Estimates, from a fitted model

# ML-estimated mean atomic volume [Å³]; ML-estimated Debye temperature [K]
K1.98Cs0.02MgB4H20N4 = 10.0 371
MgNaO6TeY = 11.7 535
Ga2O7Rb2Sb2 = 18.6 248
B7H5K2O14 = 10.5 418
Ba2ZnCl6 = 27 215
LaAs2H4NO7 = 11.9 310
BrH6MoOSr2Te2 = 18.0 216
SrCaAlF7 = 13.2 428
Ho4Ga20.94Cu0.06Ni10 = 15.2 350
InLaSb2 (Fm-3m) = 30 209
Sr3Ru1.9Fe0.1O7 = 13.1 414
Br2C2O2Re = 22 143
Tl2HgSn0.9Ge0.1Te4 = 32 120
CsNaMo3O10 = 16.1 258
SbSr = 36 213
NbN2 = 9.6 710
Mg2In2As4PbO14 = 13.3 364
V3Ag6C5BiO7 = 14.2 243
CdCs2O4Sn (Pmn21) = 21 217
O4V5 = 10.0 565
P2Pd5 = 14.4 230
Ni3H24C6Br12O4 = 14.7 194
Cr2O6Se (P42/mnm) = 9.9 675
SnIr0.6Si0.4O4 = 11.0 492
Ga2ReV2 = 14.2 390
H6NO9Se2Yb (P21/c) = 11.4 305
B5NiO10Pr (P21/c) = 8.9 732
H8Os4C16S8I4Br = 18.6 170
Li2Ni3O12Se4 = 12.3 397
Te4P2H4CO9 = 14.7 236
Cl6LiMo6 = 21 199
Ag2Cd2O4Sr = 15.4 257